Approximate values: calculated results with some random noise added.

Result for the Sb$_{Sn}$–H$_{i}$ center in cassiterite (SnO$_{2}$), approximate HSE06 level, E$_{b}$ (neutral pair from neutral constituents, positive = bound): about -0.54 eV.
Using approximate r2SCAN, we find that the unrelaxed interfacial separation energy per unit area for a film of CoRh on a-ZrO$_{2}$ (remark: a learned potential made the glass) is about 2.1 J m-2.
The approximate r2SCAN prediction for the segregation energy normalised per defect of a Σ11(113) rhodium boundary with its compressed lattice site occupied by P solute is -0.7 eV.
The value we adopt for the approximate r2SCAN+rVV10 with HSE06 band edges CBO (RhF$_{3}$ relative to HfZrO$_{4}$) of the rhodium trifluoride (01-12)/monoclinic HZO (001) [ferroelectric hafnia (100)] interface is -2.55 eV.
Note on the heterojunction formed by Si$_{0.5}$Ge$_{0.5}$ on (001)-oriented Ge (remark: the alloy is an ordered stand-in): CBO (Si$_{0.5}$Ge$_{0.5}$ relative to Ge) with approximate HSE06 is about -0.19 eV.
The short answer is that the approximate PBE0 E$_{b}$ ((Va$_{Si}$-H$_{i}$) (q = -1) formed from Va$_{Si}$ (q = -2) + H$_{i}$ (q = +1), positive = bound) for the Va$_{Si}$–H$_{i}$ center in beta-Si$_{3}$N$_{4}$ (remark: the host may rearrange around v_Si–H_i(-1); v_Si can rearrange into a lower defect) is about 3.23 eV.
The segregation energy from bulk Si$_{0.75}$Ge$_{0.25}$ that approximate r2SCAN assigns to In in place of Ge or Si at the interface of Si on Si0.75Ge0.25(001) (0.83×10¹⁴ per cm²) (remark: the alloy is an ordered stand-in) is 0.0 eV.
Our approximate r2SCAN estimate of the E(d = 4.5 Å) − E(nearest pair) for q = -3 (lowest found) for the Li$_{Ga}$–Zn$_{Ga}$ center in wurtzite GaN (P6$_{3}$mc, No. 186) is about -0.46 eV.
For the maximum saddle-point energy of jumps in which the solute moves for vacancy-assisted diffusion of substitutional tin on silicon sites in 4H-SiC (P6$_{3}$mc, No. 186, -2 charge state, unpaired electrons: 2), the approximate r2SCAN value is about 1.87 eV.
